Values estimated by a neural network (not simulated directly):

At the ML-DFT-r2SCAN level, amorphous Au59Sr25Si16 oxide (remark: a learned potential made the glass) shows a formation energy of -1.9 eV/atom.

At the ML-DFT-r2SCAN level, Mn5C4O in R-3m shows a resistivity at 300 K of 73 μΩ cm.

According to ML-DFT-r2SCAN, Zr8Zn4InGa3 in P21/m has a plasma frequency of 2.4 eV.

At the ML-RPBE level, the (100) BaSc8Ta8InIr7Ru7 surface in F-43m shows an adsorption energy of O by RPBE of -2.1 eV.

According to ML-r²SCAN+rVV10 with HSE06 band edges, monolayer BiOCl on Pb(111) (remark: this method failed a lab check) has an electron barrier of -0.3 eV.

According to ML-r²SCAN+rVV10, the NiSi2(111)/ML arsenene junction has a unrelaxed work of separation of 0.7 J/m².

According to an ML model of an optimally tuned hybrid with spin-orbit coupling, CsDyMo2O8 in P2/c (remark: 4f levels left out) has an estimated band gap of 6.1 eV.

At the ML-DFT-r2SCAN level, the (010) surface of CaSeO3 in Pnma shows an adsorption energy of OH by r2SCAN of 1.5 eV.

According to ML-RPBE, the (001) Al8In surface in I4/mmm has an adsorption energy of C by RPBE of 2.8 eV.

At the ML-r²SCAN+rVV10 level, La2GeAs in Cmcm shows a plasma frequency of 2.4 eV.

According to ML-r²SCAN+rVV10, CaLaSc2As4 in P2/m has a plasma frequency of 3.0 eV.

At the ML-DFT-r2SCAN level, O in Cu at 700 K shows a free energy of segregation to grain boundaries of -0.8 eV.

According to ML-DFT-HSE06, BaNi(SnO3)2 in R-3 has an estimated band gap of 3.8 eV.

At the ML-DFT-HSE06 level, Ca(NH2SO3)2·4H2O in C2/c shows an electronic permittivity of 2.3.

According to ML-r²SCAN+rVV10, MnNb3Cr3Cu in Pm has a shear modulus of 74 GPa.

According to ML-DD-RSH-CAM, substitutional F on the Se site in Nb2Pd3Se8 in Pbam (remark: further charges may be stable) has a transition level above valence band (+1/0) of 0.6 eV.

At the ML-DFT-r2SCAN level, Ag2SiP2 in I-42d shows a static permittivity of 15.

At the ML-GW (G0W0@r²SCAN) level, Li10La3Be4V3N14 in Pm shows an estimated band gap of 3.2 eV.

According to ML-r²SCAN+rVV10 with HSE06 band edges, substitutional Ga on the Sb site in BiSbS3 in Pnma (remark: further charges may be stable) has a transition level above valence band (0/-1) of 1.5 eV.

According to ML-DFT-HSE06, the (110) C24H26Cr surface in P-1 (from the bulk band edges) has an ionization potential of 4.9 eV.

At the ML-DFT-r2SCAN level, a Ca3Mo gate on HfO2, with 7 O/nm² at the interface (remark: a learned potential made the glass) shows a unrelaxed work of separation of 3.0 J/m².

At the ML-r²SCAN+rVV10 level, amorphous GeO2–Al2O3–TeO2 (85.6 mol% GeO2, 7 mol% Al2O3, 7.5 mol% TeO2) (remark: a learned potential made the glass) shows a formation energy of -1.8 eV/atom.

According to ML-r²SCAN+rVV10 with HSE06 band edges, orthorhombic PbZrO3(100) deposited on tetragonal Sr2ZnN2(001) has a valence offset (film less substrate) of -1.8 eV.

At the ML-r²SCAN+rVV10 level, the monoclinic La2Si2O7(001)/rhombohedral GeTe(11-20) interface (remark: this method failed a lab check) shows a work of separation of 0.6 J/m².

At the ML-r²SCAN+U and HSE06 level, Mn2Ge3O8 in C2/m shows an electronic permittivity of 3.6.

At the ML-DFT-r2SCAN level, BaS2 in Cm shows a static permittivity of 9.

According to ML-r²SCAN+rVV10, the (001) surface of PdBi in P4/nmm has a work function of 4.0 eV.

At the ML-r²SCAN+rVV10 with HSE06 band edges level, substitutional Er on the Mg site in MgZn3Te4 in Amm2 (remark: further charges may be stable; 4f levels left out) shows a transition level above valence band (+1/0) of 2.2 eV.

At the ML-DFT-r2SCAN level, the (110) AlGe4N5 surface in Cmc21 shows an ionization potential of 5.5 eV.

At the ML-DFT-r2SCAN level, FeBSi2 in Cm shows a bulk modulus of 189 GPa.

According to ML-r²SCAN with HSE06 band edges, the Ca2N–SiGe(001) interface (remark: this method failed a lab check) has an electron barrier of 0.6 eV.

At the ML-DD-RSH-CAM level, a S-on-B antisite defect in CaB4S7 in Pmn21 (remark: further charges may be stable) shows a transition level above valence band (+1/0) of 1.5 eV.